Approximate values from a learned model for possibly hypothetical materials (not calculations)

At the ML-r²SCAN + spin-orbit coupling level, Mg8Sb7H4F31 (space group R3m) shows a SOC-induced valence-band spin splitting of 0.1 meV.
According to ML-r²SCAN + spin-orbit coupling, LuCa2P5O16 (space group P21/c, #14) has a SOC-induced valence-band spin splitting of 0.0 meV.
According to ML-r²SCAN + spin-orbit coupling, BH5 (space group P2/m, #10) has a SOC-induced valence-band spin splitting of 0.0 meV.
At the ML-r²SCAN + spin-orbit coupling level, LaSc2Cu3Te6 (space group Pm) shows a SOC-induced valence-band spin splitting of 0.1 meV.
According to ML-r²SCAN + spin-orbit coupling, TiSc3Cs3S8 (space group R-3m, #166) has a SOC-induced valence-band spin splitting of 0.0 meV.
At the ML-r²SCAN + spin-orbit coupling level, Fr3PmNb2O8 (space group P321) shows a SOC-induced valence-band spin splitting of 3.1 meV.
At the ML-r²SCAN + spin-orbit coupling level, Rb3ZrS3 (space group C2/m) shows a SOC-induced valence-band spin splitting of 0.0 meV.
At the ML-r²SCAN + spin-orbit coupling level, Na6Ac2Tl3BiSe12 (space group P-1) shows a SOC-induced valence-band spin splitting of 0.0 meV.
According to ML-r²SCAN + spin-orbit coupling, Ge4SnS6 (space group Cc, #9) has a SOC-induced valence-band spin splitting of 4.3 meV.
At the ML-r²SCAN + spin-orbit coupling level, Re3S4Cl (space group I4/mcm) shows a SOC-induced valence-band spin splitting of 0.0 meV.
At the ML-r²SCAN + spin-orbit coupling level, HoBi3S6 (space group P21/m, #11) shows a SOC-induced valence-band spin splitting of 0.0 meV.
According to ML-r²SCAN + spin-orbit coupling, antiperovskite Rb3OBr has a SOC-induced valence-band spin splitting of 0.0 meV.